Estimates from a network trained on simulations for known or invented materials

Ni6IrAu2 [P4/nmm] / ML-r²SCAN / shear modulus of elasticity: 71 GPa
As2FLa10Pd3 [C2/m, no. 12] / ML-r²SCAN / shear modulus of elasticity: 17.4 GPa
Pr5Sn3B3IrAu [Cmcm] / ML-r²SCAN / shear modulus of elasticity: 45.7 GPa
Al4C5Ta6 [Immm, no. 71] / ML-GGA-PBEsol / shear modulus of elasticity: 138 GPa
Pd3AgZn4 [P4/mmm] / ML-r²SCAN / shear modulus of elasticity: 41.4 GPa
KSc3Te4 [P-3m1, no. 164] / ML-r2SCAN+rVV10 / shear modulus of elasticity: 26.5 GPa
AgIn5Te2(BO3)8 [R-3] / ML-r²SCAN / shear modulus of elasticity: 55 GPa
sodium tetrafluoroberyllate [Pnma, no. 62] / ML-r2SCAN+rVV10 / shear modulus of elasticity: 24.3 GPa
CaPbSeTe4Tm2 [P2/m, no. 10] / ML-r2SCAN+rVV10 / shear modulus of elasticity: 28.1 GPa
Al2CaSi2 [P4/mbm, no. 127] / ML-r²SCAN / shear modulus of elasticity: 41.9 GPa
Br6CdCs2Sr [P2_1/c, no. 14] / ML-r2SCAN+rVV10 / shear modulus of elasticity: 9.3 GPa
Ga5As3Se3 [Pna21] / ML-r2SCAN+rVV10 / shear modulus of elasticity: 32.5 GPa
SrMg4Mn [Pm] / ML-r²SCAN / shear modulus of elasticity: 17.9 GPa
NiO12Pu3Rb2 [R-3m, no. 166] / ML-GGA-PBEsol / shear modulus of elasticity: 31.1 GPa
Al4Pd5Zr [P4/mmm, no. 123] / ML-r²SCAN / shear modulus of elasticity: 57 GPa
CuIrLiSn [Pnma, no. 62] / ML-r2SCAN+rVV10 / shear modulus of elasticity: 42.7 GPa
tetraphosphorus tetrasulfide [I-42m, no. 121] / ML-r2SCAN+rVV10 / shear modulus of elasticity: 6.1 GPa
Rb3SSe2 [P-62m, no. 189] / ML-r²SCAN / shear modulus of elasticity: 7.5 GPa
MnO4Pt [P2_1/c, no. 14] / ML-r2SCAN+rVV10 / shear modulus of elasticity: 112 GPa
AuIn3Mo3Nb [Pmma, no. 51] / ML-r²SCAN / shear modulus of elasticity: 56 GPa
YLa2Si6 [P6/mmm] / ML-r²SCAN / shear modulus of elasticity: 27.5 GPa
B3BiHKO3Sb [Pmm2, no. 25] / ML-r²SCAN / shear modulus of elasticity: 21.4 GPa
Ca3F2Sn [Pnma, no. 62] / ML-r²SCAN / shear modulus of elasticity: 26.2 GPa
SiCN2 [Pmn21] / ML-r²SCAN / shear modulus of elasticity: 146 GPa